- P2_1/c Sr0.5Ca0.5NaB5O9: ML-estimated band gap ~ 5.16 eV

- Ir0.8645Rh0.0455S2: ML-estimated formation energy ~ -0.41 eV atom⁻¹